1. trigonal GeO2(10-10) on rhombohedral TlErS2(0001): ML-r2SCAN+rVV10 with HSE06 band edges (remark: 4f levels left out) valence offset (film less substrate) -4.18 eV
2. rhombohedral RbIO3(11-20) on TiO2(101) (P42/mnm), coincidence cell 2: ML-r2SCAN+rVV10 with HSE06 band edges valence offset (film less substrate) -0.52 eV
3. orthorhombic PtO2(110) on tetragonal InGaSb2(001) [zincblende (100)]: ML-r2SCAN+rVV10 with HSE06 band edges valence offset (film less substrate) -1.09 eV
4. cubic Cu3VSe4(110) on rhombohedral IrF3(10-14): ML-r2SCAN+rVV10 with HSE06 band edges valence offset (film less substrate) 0.25 eV
5. cubic GaN(110) on tetragonal ZnP2(001): ML-r2SCAN+rVV10 with HSE06 band edges valence offset (film less substrate) -1.03 eV
6. tetragonal InGaAs2(100) [zincblende (110)] on rhombohedral Sb2Te3(0001): ML-r2SCAN+rVV10 with HSE06 band edges valence offset (film less substrate) 0.08 eV
7. cubic TlBr(100) on cubic InP(100), coincidence cell 2: ML-r2SCAN+rVV10 with HSE06 band edges valence offset (film less substrate) -0.78 eV
8. rhombohedral TlBiS2(01-12) on hexagonal InGaO3(0001), coincidence cell 2: ML-r2SCAN+rVV10 with HSE06 band edges valence offset (film less substrate) 2.83 eV
9. cubic BaS(100) on rhombohedral GeTe(11-20): ML-r2SCAN+rVV10 with HSE06 band edges valence offset (film less substrate) -1.56 eV
10. orthorhombic PbBi2S4(001) on orthorhombic SiS2(010): ML-r2SCAN+rVV10 with HSE06 band edges valence offset (film less substrate) 1.02 eV
11. cubic KTaO3(100) on monoclinic Bi2Se3O10(100), coincidence cell 2: ML-r2SCAN+rVV10 with HSE06 band edges valence offset (film less substrate) 0.64 eV
12. orthorhombic NdScO3(001) on orthorhombic Ba2ZnAs2(010): ML-r2SCAN+rVV10 with HSE06 band edges (remark: 4f levels left out) valence offset (film less substrate) -3.11 eV
13. monoclinic Y2Si2O7(110) on tetragonal Bi2O2Se(103): ML-r2SCAN+rVV10 with HSE06 band edges valence offset (film less substrate) -2.30 eV
14. trigonal HfS2(0001) on cubic Na2S(111): ML-r2SCAN+rVV10 with HSE06 band edges valence offset (film less substrate) -1.04 eV
15. orthorhombic Ba5Sb4(100) on orthorhombic Rb2P3(011): ML-r2SCAN+rVV10 with HSE06 band edges valence offset (film less substrate) 0.10 eV
16. monoclinic BiVO4(010) on cubic SrF2(111): ML-r2SCAN+rVV10 with HSE06 band edges valence offset (film less substrate) 2.47 eV
17. trigonal MgBe2N2(10-11) on LiCl(100) (F-43m): ML-r2SCAN+rVV10 with HSE06 band edges valence offset (film less substrate) 3.08 eV
18. monoclinic Lu2Si2O7(110) on orthorhombic SrBi2Ta2O9(100): ML-r2SCAN+rVV10 with HSE06 band edges valence offset (film less substrate) -0.35 eV
19. P-3m1 MgBe2N2(10-11) on Fm-3m LiI(100): ML-r2SCAN+rVV10 with HSE06 band edges valence offset (film less substrate) 1.03 eV
20. cubic K2O(111) on tetragonal HfO2(100): ML-r2SCAN+rVV10 with HSE06 band edges valence offset (film less substrate) 2.06 eV
21. cubic ZnSe(110) on tetragonal ThOTe(001): ML-r2SCAN+rVV10 with HSE06 band edges valence offset (film less substrate) -0.66 eV
22. P-6m2 GaSe(0001) on F-43m ScNiBi(110): ML-r2SCAN+rVV10 with HSE06 band edges valence offset (film less substrate) -1.51 eV
23. Fm-3m Mg2Ge(110) on Cmce As(010): ML-r2SCAN+rVV10 with HSE06 band edges valence offset (film less substrate) 0.13 eV
24. cubic RbI(100) on monoclinic HfZrO4(102) [ferroelectric hafnia (210)], coincidence cell 3: ML-r2SCAN+rVV10 with HSE06 band edges valence offset (film less substrate) 0.82 eV
25. cubic CsF(110) on cubic CdTe(110): ML-r2SCAN+rVV10 with HSE06 band edges valence offset (film less substrate) -3.37 eV
26. rhombohedral NaHF2(01-12) on rhombohedral RhF3(01-12): ML-r2SCAN+rVV10 with HSE06 band edges valence offset (film less substrate) -2.42 eV
27. cubic LaN(100) on orthorhombic Si2N2O(110): ML-r2SCAN+rVV10 with HSE06 band edges valence offset (film less substrate) 1.87 eV
28. rhombohedral AlF3(10-14) on monoclinic BaO2H2(001): ML-r2SCAN+rVV10 with HSE06 band edges valence offset (film less substrate) -4.36 eV
29. cubic NdN(100) on cubic AlAs(110): ML-r2SCAN+rVV10 with HSE06 band edges (remark: 4f levels left out) valence offset (film less substrate) -0.09 eV
30. cubic GaSb(110) on rhombohedral InGaZnO4(11-20): ML-r2SCAN+rVV10 with HSE06 band edges valence offset (film less substrate) 2.82 eV
31. cubic CaF2(110) on hexagonal BaAl2O4(0001): ML-r2SCAN+rVV10 with HSE06 band edges valence offset (film less substrate) -2.41 eV
32. Fm-3m CaO(100) on R-3m CdCl2(0001): ML-r2SCAN+rVV10 with HSE06 band edges valence offset (film less substrate) 3.60 eV